According to ML-HSE06, on the structure from r2SCAN+rVV10, CaAgAsS3 in P213, cubic has an electronic contribution to the relative permittivity at the HSE06 level of 5.28.

At the ML-r2SCAN meta-GGA level, Ca3B4C2S12 in P1 shows a high-frequency dielectric constant ε∞ (r2SCAN) of 4.98.

At the ML-r2SCANh level, ordered CdTe0.75S0.25 in Pa-3, cubic shows a high-frequency relative permittivity of 6.99.

At the ML-HSE06, on the structure from r2SCAN+U level, NaSnVO4 in Cmcm, orthorhombic shows a high-frequency relative permittivity of 3.94.

At the ML-HSE06, on the structure from r2SCANh level, ordered Hf0.6Ti0.4MgN2 in P1, triclinic shows an electronic contribution to the relative permittivity at the HSE06 level of 7.39.

At the ML-HSE06 hybrid DFT level, Gd2H4IrS3 in P21, monoclinic shows a high-frequency relative permittivity of 7.59.

According to ML-r2SCAN meta-GGA, TiB4O2N4 in P3 has a high-frequency relative permittivity of 5.17.

At the ML-r2SCAN meta-GGA level, Be2Ag3B3S12N16 in Ima2, orthorhombic shows a high-frequency dielectric constant ε∞ (r2SCAN) of 4.48.

At the ML-HSE06 hybrid DFT level, PtSiO4 in Cmcm, orthorhombic shows a high-frequency relative permittivity of 4.48.

According to ML-r2SCAN meta-GGA, ordered AgInSe1.5S0.5 in C2, monoclinic has a high-frequency dielectric constant ε∞ (r2SCAN) of 7.81.

At the ML-r2SCAN meta-GGA level, K10LiCd4H19 in P1, triclinic shows a high-frequency relative permittivity of 2.84.

According to ML-r2SCAN meta-GGA, Sb4MnO7 in Pmn21, orthorhombic has a high-frequency relative permittivity of 4.72.

According to ML-r2SCAN meta-GGA, ScIn2TaO6 in P312 has a high-frequency relative permittivity of 4.79.

At the ML-r2SCAN meta-GGA level, lithium aluminum tetrafluoride in Cmcm, orthorhombic shows a high-frequency relative permittivity of 1.93.

According to ML-r2SCAN meta-GGA, FrLaZnTe3 in Cmcm has a high-frequency dielectric constant ε∞ (r2SCAN) of 5.82.

At the ML-HSE06 hybrid DFT level, Ca6Ga7As8P3 in P42/mnm, tetragonal shows a high-frequency relative permittivity of 10.1.

At the ML-r2SCAN meta-GGA level, Er2Sn2O7 in Fd-3m shows a high-frequency relative permittivity of 4.02.

According to ML-r2SCAN+U+rVV10 and HSE06, Li8Mn3GeO9 in Cm, monoclinic has a high-frequency relative permittivity of 3.11.

At the ML-r2SCAN meta-GGA level, K2Ba2ZrTiAs2O12 in R-3m shows a high-frequency dielectric constant ε∞ (r2SCAN) of 4.53.

According to ML-HSE06 hybrid DFT, KScZn2Si7O18 in C2/c, monoclinic has a high-frequency relative permittivity of 2.49.

According to ML-HSE06 hybrid DFT, ordered Sr2Ge0.5Si0.5 in R-3m, rhombohedral has a high-frequency relative permittivity of 10.0.

According to ML-r2SCANh, La2YLu3O9 in C2/c, monoclinic has a high-frequency relative permittivity of 3.88.

At the ML-r2SCANh level, ordered RbCrI0.5Cl0.5O6 in Pc, monoclinic shows a high-frequency relative permittivity of 3.01.

According to ML-B3LYP, Na2Nb2CuO7 in R-3c has a high-frequency relative permittivity of 4.40.